{"compound": "CuCoO2", "space_group": "Im-3m", "method": "ML-r2SCAN+U", "vibrational free energy F_vib at T = 200 K [meV/atom]": 58.1}
{"compound": "C12Cl18N4", "space_group": "P21/c", "method": "ML-r2SCAN+rVV10", "c-axis hole effective mass [mₑ]": 7.3}
{"compound": "Rh(001)–Al-terminated Ti2AlN(0001) (211 MAX structure) interface", "method": "ML-r2SCAN+rVV10", "remark": "this method failed a lab check", "min(W_sep, 2γ_metal) [J/m2]": 5.5}
{"compound": "YZr6Al3C8", "space_group": "P6_3/mmc", "method": "ML-r2SCAN", "net spin moment [μ_B/atom]": 0.000}
{"compound": "Ti3NiIn4", "space_group": "R3", "method": "ML-r2SCAN", "maximum ρλ over the transport axes [×10⁻¹⁶ Ω m²]": 40.6}
{"compound": "HfTi2Mo", "space_group": "P4/mmm", "method": "ML-r2SCAN", "energy width ΔE of the hyperbolic window [eV]": 0.000}
{"compound": "FeAsO4 (ferric arsenate)", "space_group": "Cmcm", "system": "(011) surface plane, from the bulk band edges", "method": "ML-HSE06", "conduction band minimum below the vacuum level [eV]": 5.82}
{"compound": "Ti3Pd2In2", "space_group": "R-3m", "method": "ML-r2SCAN", "ρ0λ product [×10⁻¹⁶ Ω m²]": 31.6}